Estimates, from a fitted model

For each compound: ML-estimated band gap E_g [eV]; ML-estimated melting temperature [kelvin]
BaY2Te5O14 = 3.6, 1256
K3As1.26Sb0.74Br9 = 2.3, 757
Ga2SrSe4 = 2.9, 1290
In3Zn2Sb3O14 = 3.4, 1678
I3O2SbSn2 (Cmcm) = 1.7, 725
Cu2TeWO7 = 2.5, 1241
InLa4SbO9 = 3.7, 1900
Ta2K3SbSe11 = 1.5, 932
tetragonal Li2SrSn0.8Si0.2S4 (No. 121) = 3.2, 1296
InGa3N3.95O0.05 = 2.5, 1964
LiRbSe = 3.2, 1109
Hg2GdAl0.05In0.95Se5 = 1.5, 1123
Mn1.2Ni0.8V2O7 = 1.6, 1312
Na2GeSe2Te = 1.8, 805
LiKGeS3 = 3.1, 893
Ti2RbN3 = 1.5, 1791
InCs6Sb3 = 0.8, 844
Li1.5Na3.5Al3F14 = 11.1, 959
TlB0.06Sb0.94Se2 = 1.0, 734
AuIn2.35F2.65Te8 = 1.0, 775
In0.985La0.015O2 = 3.2, 1804
Cd3Se2Te = 1.5, 1399
SnRbSbO4 = 3.4, 1172
rhombohedral Cu2RbBBr2O3 (No. 155) = 3.0, 979